{"formula": "Y2GaGe", "sg": "Amm2", "xc": "ML-GGA-PBEsol", "bulk resistivity at room temperature [μΩ·cm]": 37}
{"formula": "hexagonal MgV₄GaC₂ (magnesium vanadium gallium carbide)", "sg": "#187", "xc": "ML-GGA-PBEsol", "bulk resistivity at room temperature [μΩ·cm]": 31}
{"formula": "NaCl-type ScO", "xc": "ML-GGA-PBEsol", "bulk resistivity at room temperature [μΩ·cm]": 21}
{"formula": "trigonal Ta₉B₁₆N₂₅", "sg": "#143", "xc": "ML-GGA-PBEsol", "bulk resistivity at room temperature [μΩ·cm]": 28}
{"formula": "YAgAl", "sg": "P-62m", "xc": "ML-r²SCAN", "bulk resistivity at room temperature [μΩ·cm]": 36}
{"formula": "cubic Co-Ni-Pd compound Co₁₃NiPd₁₀", "sg": "#221", "xc": "ML-GGA-PBEsol", "bulk resistivity at room temperature [μΩ·cm]": 3.7}
{"formula": "orthorhombic La-Rh-Au compound La₄RhAu₃", "sg": "#25", "xc": "ML-r²SCAN", "bulk resistivity at room temperature [μΩ·cm]": 42}
{"formula": "orthorhombic Ta-Au-Be compound TaAuBe", "sg": "#63", "xc": "ML-GGA-PBEsol", "bulk resistivity at room temperature [μΩ·cm]": 21}
{"formula": "tetragonal Ti-Ga-Mo-Rh compound Ti₃Ga₂Mo₃₃Rh₃", "sg": "#123", "xc": "ML-r²SCAN", "bulk resistivity at room temperature [μΩ·cm]": 34}
{"formula": "Ba2Pt2Zn", "sg": "Fdd2", "xc": "ML-r²SCAN", "bulk resistivity at room temperature [μΩ·cm]": 75}
{"formula": "cubic Nb-Co-Al compound Nb₂CoAl₃", "sg": "#212", "xc": "ML-GGA-PBEsol", "bulk resistivity at room temperature [μΩ·cm]": 58}
{"formula": "orthorhombic K-Ag-Au compound K₂AgAu₂", "sg": "#64", "xc": "ML-r²SCAN", "bulk resistivity at room temperature [μΩ·cm]": 21}
{"formula": "monoclinic Mo₂Ta₂C₃ (molybdenum tantalum carbide)", "sg": "#12", "xc": "ML-r²SCAN", "bulk resistivity at room temperature [μΩ·cm]": 42}
{"formula": "rhombohedral Hf₂ZrO₂ (hafnium zirconium oxide)", "sg": "#166", "xc": "ML-PBEsol + spin-orbit coupling", "bulk resistivity at room temperature [μΩ·cm]": 43}
{"formula": "orthorhombic Pr-Ni-Ga compound Pr₃NiGa₁₀", "sg": "#47", "xc": "ML-r²SCAN", "bulk resistivity at room temperature [μΩ·cm]": 37}
{"formula": "tetragonal Hf₃Sc₄Ta₂Ge₆Ru₆", "sg": "#99", "xc": "ML-r²SCAN", "bulk resistivity at room temperature [μΩ·cm]": 39}